ML-r2SCAN+rVV10 predicts that the orthorhombic Rh$_2$O$_3$ (100)/hexagonal WC (10$\bar{1}$1) interface, lattice match 3 (remark: this method failed a lab check) has a work of separation of 4.65 J/m².
ML-r2SCAN+rVV10 gives the rhombohedral Sb (0001)/tetragonal SnO$_2$ (100) interface (remark: this method failed a lab check) a work of separation of 0.43 J/m².
ML-r2SCAN+rVV10 predicts that P6/mmm YSi2(10-10) on Fm-3m LiI(100) (remark: this method failed a lab check) has a work of separation of 0.31 J/m².
ML-r2SCAN+rVV10 gives F-43m TiPtGe(100) on I4/mcm Zr2Si(001) (remark: this method failed a lab check) a work of separation of 3.90 J/m².
ML-r2SCAN+rVV10 gives the anti-Ruddlesden–Popper Ca$_4$Bi$_2$O (001)/tetragonal Ta$_2$Se (001) interface (remark: this method failed a lab check) a work of separation of 0.50 J/m².
ML-r2SCAN+rVV10 predicts that the trigonal Ta$_2$C (0001)/orthorhombic Sc$_2$S$_3$ (001) interface (remark: this method failed a lab check) has a work of separation of 2.14 J/m².
ML-r2SCAN+rVV10 gives the Mn5Si3-type Y$_5$Si$_3$ (10$\bar{1}$0)/tetragonal CdZnTe$_2$ (100) [zincblende (110)] interface, lattice match 2 (remark: this method failed a lab check) a work of separation of 1.72 J/m².
ML-r2SCAN+rVV10 gives the orthorhombic FeSe$_2$ (101)/Ba$_2$OS (001) (P4/nmm) interface (remark: this method failed a lab check) a work of separation of 0.42 J/m².
ML-r2SCAN+rVV10 gives the tetragonal MoSi$_2$ (110)/hexagonal TaS$_2$ (0001) interface (remark: this method failed a lab check) a work of separation of 1.33 J/m².
ML-r2SCAN+rVV10 gives the rhombohedral Ni$_3$S$_2$ (10$\bar{1}$1)/TaN (10$\bar{1}$1) (P$\bar{6}$m2) interface (remark: this method failed a lab check) a work of separation of 3.59 J/m².
ML-r2SCAN+rVV10 predicts that I4/mmm Sm2O2Te(103) on Fm-3m CaF2(111) (remark: this method failed a lab check) has a work of separation of 0.81 J/m².
ML-r2SCAN+rVV10 predicts that the hexagonal Co (0001)/cubic LaPb$_3$ (110) interface, lattice match 2 (remark: this method failed a lab check) has a work of separation of 2.20 J/m².
ML-r2SCAN+rVV10 predicts that the B2 ErMg (100)/tetragonal Sr$_3$Ti$_2$O$_7$ (001) interface (remark: this method failed a lab check) has a work of separation of 1.95 J/m².
ML-r2SCAN+rVV10 predicts that the cubic GaAs (110)/hexagonal LaZn$_5$ (10$\bar{1}$0) interface, lattice match 2 (remark: this method failed a lab check) has a work of separation of 1.63 J/m².
ML-r2SCAN+rVV10 gives the tetragonal Cu$_2$CdSiTe$_4$ (110)/tetragonal InGaP$_2$ (100) [zincblende (110)] interface (remark: this method failed a lab check) a work of separation of 0.73 J/m².
ML-r2SCAN+rVV10 gives C2/c Al2Ge2O7(11-1) on I-42d AgInS2(110) (remark: this method failed a lab check) a work of separation of 0.75 J/m².